Formula; Space group; System; Functional; Ionization energy [eV]
orthorhombic TaNb2N5(110); Cmcm; -; ML-r2SCAN; 5.8
Al3O4F; Cc; (010) surface; ML-r2SCAN; 7.4
rhombohedral Ba8Ac15SO32(01-12); R-3m; -; ML-r2SCAN; 3.1
tetragonal Mg5Se4S(210); I-4; -; ML-r²SCAN+rVV10; 6.4
trigonal Sr4ZnO5(11-20); P3m1; -; ML-r2SCAN; 3.3
trigonal Mg2(CN2)F2(01-11); P-3m1; -; ML-r2SCAN; 5.6
tetragonal Li4TaSi4O12(211); I4/m; -; ML-r2SCAN; 3.7
triclinic Ca2ScTaSi2O10(110); P-1; -; ML-r2SCAN; 6.8